Estimates from a network trained on simulations for possibly hypothetical materials (not calculations):

Crystal	Symmetry	Case	Theory	Result
Y2S3	P-4m2	at 300 K	ML-r2SCAN+rVV10	isotopically pure lattice thermal conductivity 5 W m-1 K-1
Ca$_3$AlSb$_3$	Pnma, orthorhombic	-	ML-r2SCAN+rVV10	isotropic average of the lattice thermal conductivity tensor at 300 K without isotopic disorder (phonon Boltzmann equation, r2SCAN meta-GGA) 1.9 W m-1 K-1
yttrium oxytelluride (Y$_2$O$_2$Te)	I4/mmm, tetragonal	temp. 300 K	ML-r2SCAN	isotopically pure lattice thermal conductivity 7 W m-1 K-1
YGaO3	Pnma	-	ML-r2SCAN	isotropic average of the lattice thermal conductivity tensor at 300 K without isotopic disorder (phonon Boltzmann equation, r2SCAN meta-GGA) 7 W m-1 K-1
YAgSeSO$_8$	R-3, rhombohedral	temperature: 300	ML-r2SCAN	isotropic average of the lattice thermal conductivity tensor at 300 K without isotopic disorder (phonon Boltzmann equation, r2SCAN meta-GGA) 1.0 W m-1 K-1
TeGeO$_3$	P2$_1$/m, monoclinic	temp. 300 K	ML-r2SCAN+rVV10	isotopically pure lattice thermal conductivity 3.2 W m-1 K-1
SrLa$_2$O$_4$	P2$_1$/c, monoclinic	temp. 300 K	ML-r2SCAN	isotopically pure lattice thermal conductivity 1.9 W m-1 K-1
SrCa$_2$As$_2$	P-3m1, trigonal	temp. 300 K	ML-r2SCAN+rVV10	isotopically pure lattice thermal conductivity 4 W m-1 K-1
Mn2Cd4FeS8	P21/m	at 300 K	ML-r2SCAN	isotopically pure lattice thermal conductivity 1.7 W m-1 K-1
CuHgMgAlTe4	I-4	temperature: 300	ML-r2SCAN	isotropic average of the lattice thermal conductivity tensor at 300 K without isotopic disorder (phonon Boltzmann equation, r2SCAN meta-GGA) 2.2 W m-1 K-1
RbCuWTe$_4$	I-4, tetragonal	temperature: 300	ML-r2SCAN+rVV10	isotropic average of the lattice thermal conductivity tensor at 300 K without isotopic disorder (phonon Boltzmann equation, r2SCAN meta-GGA) 0.6 W m-1 K-1
Cs$_2$CaSc$_2$Te$_5$	Cc, monoclinic	temp. 300 K	ML-r2SCAN	isotopically pure lattice thermal conductivity 0.7 W m-1 K-1
LuBi$_6$AsO$_{12}$	I-42d, tetragonal	-	ML-r2SCAN	isotropic average of the lattice thermal conductivity tensor at 300 K without isotopic disorder (phonon Boltzmann equation, r2SCAN meta-GGA) 0.9 W m-1 K-1
NaCa$_2$Y$_2$AlTe$_7$	P2$_1$, monoclinic	temp. 300 K	ML-r2SCAN+rVV10	isotopically pure lattice thermal conductivity 0.9 W m-1 K-1
CdGa$_2$Se$_2$S$_2$	C2, monoclinic	-	ML-r2SCAN+rVV10	isotropic average of the lattice thermal conductivity tensor at 300 K without isotopic disorder (phonon Boltzmann equation, r2SCAN meta-GGA) 6 W m-1 K-1
Mg$_2$HgFeS$_4$	I-42m, tetragonal	-	ML-r2SCAN+rVV10	isotropic average of the lattice thermal conductivity tensor at 300 K without isotopic disorder (phonon Boltzmann equation, r2SCAN meta-GGA) 3.0 W m-1 K-1